a cubic LaNi₂(100)/triclinic HfZrO₄(001) [baddeleyite (001)] Schottky contact was studied in ML-r2SCAN+rVV10 with HSE06 band edges (remark: this method failed a lab check), where its barrier height ΦBp equals 4.5 eV.
Within ML-r2SCAN+rVV10 with HSE06 band edges, P-6m2 TaN(10-10) on I-42d AgGaSe2(110) (remark: this method failed a lab check) is found to have a barrier height ΦBp of 0.8 eV.
Within ML-r2SCAN+rVV10 with HSE06 band edges, a trigonal Ta₂C(011̄1)/cubic CeO₂(110) Schottky contact (remark: this method failed a lab check) is found to have a barrier height ΦBp of 2.8 eV.
Within ML-r2SCAN+rVV10 with HSE06 band edges, Fm-3m Au(110) on P63mc InN(0001)A (remark: this method failed a lab check) is found to have a barrier height ΦBp of 1.1 eV.
Within ML-r2SCAN+rVV10 with HSE06 band edges, a tetragonal Zr₅Te₄(110)/monoclinic Sr₂B₂O₅(001) Schottky contact (remark: this method failed a lab check) is found to have a barrier height ΦBp of 4.7 eV.
a cubic Na(100)/orthorhombic MoO₃(100) Schottky contact was studied in ML-r2SCAN+rVV10 with HSE06 band edges (remark: this method failed a lab check), where its barrier height ΦBp equals 3.0 eV.
a hexagonal Zr(0001)/rhombohedral Ca₂PI(0001) Schottky contact was studied in ML-r2SCAN+rVV10 with HSE06 band edges (remark: this method failed a lab check), where its barrier height ΦBp equals 1.5 eV.
Within ML-r2SCAN+rVV10 with HSE06 band edges, a cubic VN(100)/cubic InSb(100) Schottky contact (remark: this method failed a lab check) is found to have a barrier height ΦBp of 0.2 eV.
a cubic TiN(100)/rhombohedral ScBO₃(101̄1) Schottky contact was studied in ML-r2SCAN+rVV10 with HSE06 band edges (remark: this method failed a lab check), where its barrier height ΦBp equals 5.1 eV.
a TaN(101̄0) (P6̄2m)/orthorhombic Ca₂SnO₄(010) Schottky contact was studied in ML-r2SCAN+rVV10 with HSE06 band edges (remark: this method failed a lab check), where its barrier height ΦBp equals 3.8 eV.
Within ML-r2SCAN+rVV10 with HSE06 band edges, Pm-3m MgPd(100) on P212121 Ag2SiO3(001) (remark: this method failed a lab check) is found to have a barrier height ΦBp of 1.7 eV.
Within ML-r2SCAN+rVV10 with HSE06 band edges, a rhombohedral PdCoO₂(0001)/rhombohedral BaTiF₆(112̄0) Schottky contact (remark: this method failed a lab check) is found to have a barrier height ΦBp of 6.1 eV.
a trigonal HfTe₂(0001)/hexagonal InN(0001)A Schottky contact was studied in ML-r2SCAN+rVV10 with HSE06 band edges (remark: this method failed a lab check), where its barrier height ΦBp equals 1.5 eV.
Within ML-r2SCAN+rVV10 with HSE06 band edges, a hexagonal Co(0001)/monoclinic BiVO₄(010) Schottky contact (remark: this method failed a lab check) is found to have a barrier height ΦBp of 2.7 eV.
a cubic ScPt₃(110)/cubic Mg₂Sn(111) Schottky contact was studied in ML-r2SCAN+rVV10 with HSE06 band edges (remark: this method failed a lab check), where its barrier height ΦBp equals -0.1 eV.
a cubic NbN(100)/tetragonal Ba₂ZrO₄(001) Schottky contact was studied in ML-r2SCAN+rVV10 with HSE06 band edges (remark: this method failed a lab check), where its barrier height ΦBp equals 4.1 eV.
a cubic CuAu₃(111)/cubic Li₃Sb(110) Schottky contact, lattice match 3 was studied in ML-r2SCAN+rVV10 with HSE06 band edges (remark: this method failed a lab check), where its barrier height ΦBp equals 0.4 eV.
Within ML-r2SCAN+rVV10 with HSE06 band edges, Fm-3m Cu(100) on P21/c La2SiO5(010), fit 4 (remark: this method failed a lab check) is found to have a barrier height ΦBp of 3.7 eV.
a cubic TmTl(111)/cubic SrZrO₃(110) Schottky contact, lattice match 2 was studied in ML-r2SCAN+rVV10 with HSE06 band edges (remark: this method failed a lab check; 4f levels left out), where its barrier height ΦBp equals 4.5 eV.
Within ML-r2SCAN+rVV10 with HSE06 band edges, an orthorhombic YGe(001)/orthorhombic CaBr₂(100) Schottky contact (remark: this method failed a lab check) is found to have a barrier height ΦBp of 4.1 eV.
Within ML-r2SCAN+rVV10 with HSE06 band edges, a cubic Co(110)/cubic KH(110) Schottky contact, lattice match 4 (remark: this method failed a lab check) is found to have a barrier height ΦBp of 3.7 eV.
Within ML-r2SCAN+rVV10 with HSE06 band edges, a hexagonal Er(0001)/cubic MgAl₂O₄(100) Schottky contact (remark: this method failed a lab check; 4f levels left out) is found to have a barrier height ΦBp of 5.1 eV.
Fm-3m Au(111) on Pmn21 Ag3PS4(110) was studied in ML-r2SCAN+rVV10 with HSE06 band edges (remark: this method failed a lab check), where its barrier height ΦBp equals 0.9 eV.
a cubic HoHg(110)/monoclinic Ta₂O₅(100) Schottky contact was studied in ML-r2SCAN+rVV10 with HSE06 band edges (remark: this method failed a lab check; 4f levels left out), where its barrier height ΦBp equals 4.4 eV.